However they are worded, all statements below give machine-learned estimates of the named method's results, not calculations or measurements. Some random noise has been added.

In the surrogate HSE06 description of a native oxygen interstitial complexed with the hydrogen interstitial (Oᵢ–Hᵢ) in cubic scandium oxide (#206), the pairing energy (neutral defects, positive = bound) is about 3.55 eV.
Based on surrogate HSE06, the binding energy (positive if they attract) (between neutral defects) for a vacant B site adjacent to a Ge-on-B substitution (Va_B–Ge_B) in zinc-blende BAs is estimated at 1.19 eV.
With exchange and correlation described by surrogate HSE06, the E_bind (neutral pair from neutral constituents, energy released on pairing) for H on O's site next to P on O's site in cubic Sc2O3 (Ia-3) is 0.30 eV.
When Mn on Hf's site next to Pd on Hf's site in HfSiO4 (I41/amd) is treated with surrogate HSE06, the binding energy of the complex (positive means attraction) for neutral defects is 1.4 eV.
The binding energy (positive if they attract) (between neutral defects) that surrogate HSE06 assigns to the nitrogen–platinum complex (N<sub>O</sub>–Pt<sub>i</sub>) in anatase (TiO<sub>2</sub>) is 2.9 eV.
For reference, the surrogate HSE06 binding energy of the complex (neutral pair from neutral constituents, isolated defects minus complex) for substitutional Nb on the La site complexed with substitutional Pt on the La site (NbLa–PtLa) in rhombohedral LAO is 1.4 eV.
Surrogate HSE06 predicts the pairing energy (neutral defects, positive if bound) for aluminum replacing boron next to sulfur at an interstitial site in c-BN to be 1.87 eV.
The association energy (neutral pair from neutral constituents, positive means attraction) obtained with surrogate HSE06 for the complex formed by Pt substituting for Al and vanadium substituting for Al in wurtzite AlN (P6$_{3}$mc) is about 1.6 eV.
For a complex of an oxygen dopant on an arsenic site and a niobium interstitial in cubic BAs (F-43m), the binding energy Eb (neutral defects, positive = bound) expected from surrogate HSE06 is 3.4 eV.
The surrogate HSE06 value of the binding energy Eb (energy released on pairing) for neutral pair from neutral constituents for a complex of a H substitutional on Se and a Ti substitutional on Zn (H_Se–Ti_Zn) in zinc blende ZnSe (F-43m) is 1.6 eV.
Property: pair binding energy (positive = bound) for neutral pair from neutral constituents; system: a Ni–Si defect pair (Ni_B–Si_N) in h-boron nitride (P63/mmc, no. 194); surrogate HSE06 value: about 3.81 eV.
The value we adopt for the surrogate HSE06 binding energy (positive if they attract) (between neutral defects) of P on O's site next to interstitial vanadium in alpha-quartz GeO2 (P3121) is about 3.0 eV.
Within surrogate HSE06, the binding energy for lithium substituting for W and an added chlorine atom on top of the layer side by side in monolayer WSe2 (remark: all defects neutral) comes to 1.7 eV.
Question: For Y on Zn's site next to interstitial Ni in wurtzite ZnO (P63mc), what is the binding energy of the complex (isolated defects minus complex) for neutral pair from neutral constituents in surrogate HSE06? Answer: 0.4 eV.
The binding energy of the complex for neutral defects (> 0 is attractive) for the silicon-copper pair (Si_S–Cu_i) in 2H-MoS2, according to surrogate HSE06, is 2.0 eV.
In surrogate HSE06, the binding energy (positive if they attract) (between neutral defects) associated with As_C-Sb_Si in 4H-carborundum is about 0.49 eV.
Turning to a defect pair of an O self-interstitial and a substitutional Cu impurity at the Ce site in ceria (ceric oxide), the surrogate HSE06 binding energy (positive if they attract) (between neutral defects) amounts to about 0.2 eV.
The surrogate HSE06 functional places the binding energy of the complex (neutral pair from neutral constituents, positive = bound) for Ti on Mg's site next to interstitial Mn in MgO (Fm-3m) at 4.2 eV.
